Approximate values from a learned model for real and hypothetical materials

With ML-r2SCAN+rVV10 shifted to the HSE06 gap, we obtain for NaSr2Br5 [Cmcm, no. 63] a threshold energy for direct absorption of 10 per micrometer of 6.33 eV.

Calculations on AlTa2O5N [P1, no. 1] with ML-r2SCAN shifted to the HSE06 gap yield a threshold energy for direct absorption of 10 per micrometer of 4.48 eV.

Calculations on Sr2Pd3S8 [C2/m, no. 12] with ML-r2SCAN shifted to the HSE06 gap yield a threshold energy for direct absorption of 10 per micrometer of 1.93 eV.

With ML-r2SCAN shifted to the HSE06 gap + spin-orbit coupling, we obtain for FrAsP2O8 [C2/m] a threshold energy for direct absorption of 10 per micrometer of 5.56 eV.

Calculations on Fr2Tl2P2S6 [C2/m, no. 12] with ML-r2SCAN+rVV10 shifted to the HSE06 gap yield a threshold energy for direct absorption of 10 per micrometer of 3.84 eV.

With ML-r2SCAN+rVV10 shifted to the HSE06 gap, we obtain for Cs4CuAuAs2 [C2/m, no. 12] a threshold energy for direct absorption of 10 per micrometer of 2.22 eV.

Calculations on Tl3Ca2USe6 [C2/m, no. 12] with ML-r2SCAN+rVV10 shifted to the HSE06 gap yield a threshold energy for direct absorption of 10 per micrometer of 2.41 eV.

Calculations on Tl2CoMnCl6 [P-1] with ML-r2SCAN+U shifted to the HSE06 gap yield a threshold energy for direct absorption of 10 per micrometer of 4.74 eV.